Machine-learning estimates, not calculations

Q: What does estimated r2SCAN+rVV10 give for the stannite-type Ag₂ZnSnS₄ (001)/cubic ZnS (100) interface?
A: The work of separation (WoS) is 1.2 J/m^2.

Q: What does estimated r2SCAN+rVV10 give for the cubic ScAl₃ (111)/tetragonal PbClF (001) interface (remark: this method failed a lab check: work of separation)?
A: The work of separation (WoS) is 0.5 J/m^2.

Q: What does estimated r2SCAN+rVV10 give for I-4 ZnAl2Se4(100) on R-3c LaAlO3(01-12)?
A: The work of separation (WoS) is 0.4 J/m^2.

Task: estimate the estimated r2SCAN+rVV10 result for I4/m Nb4N5(001) on Pm-3m TbZn(100).
Answer: work of separation (WoS) 3.2 J/m^2

Task: estimate the estimated r2SCAN+rVV10 result for the cubic NdSe (100)/orthorhombic CaSc₂O₄ (001) interface (remark: this method failed a lab check: work of separation).
Answer: work of separation (WoS) 1.1 J/m^2

Q: What does estimated r2SCAN+rVV10 give for Pnma TiSi(001) on P4/ncc Sr3SiO5(101) (remark: this method failed a lab check: work of separation)?
A: The work of separation (WoS) is 1.7 J/m^2.

Task: estimate the estimated r2SCAN+rVV10 result for the B-terminated ScB₂ (11−21)–Al (001) interface (remark: this method has passed no lab check, and failed one on pairs that react).
Answer: interfacial cleavage energy 2.9 J/m^2

Q: What does estimated r2SCAN+rVV10 give for the trigonal Ti₆O (0001)/tetragonal Ta₂Si (112) interface?
A: The work of separation (WoS) is 4.9 J/m^2.

Q: What does estimated r2SCAN+rVV10 give for the cubic KBr (100)/α-CaF₂ (110) interface?
A: The work of separation (WoS) is 0.3 J/m^2.

Task: estimate the estimated r2SCAN+rVV10 result for the hexagonal PdTe (0001)/monoclinic Hf₂Te (100) interface.
Answer: work of separation (WoS) 1.9 J/m^2

Task: estimate the estimated r2SCAN+rVV10 result for the NbO (110)–RuAl (110) interface (remark: this method has passed no lab check, and failed one on pairs that react).
Answer: interfacial cleavage energy 3.4 J/m^2

Q: What does estimated r2SCAN+rVV10 give for P-3m1 Ta2C(10-10) on I4/mmm Pt2Si(101)?
A: The work of separation (WoS) is 4.5 J/m^2.